Within ML-DFT-r2SCAN, a-Mg0.63Al0.33Si0.04O1.21 (remark: a learned potential made the glass) is found to have an estimated electronic gap counting tail states of 3.60 eV. Within ML-r2SCAN+D3, a-Se0.52Si0.23Ga0.13Sb0.12 (remark: a learned potential made the glass) is found to have an estimated band gap (tail states excluded) of 1.71 eV.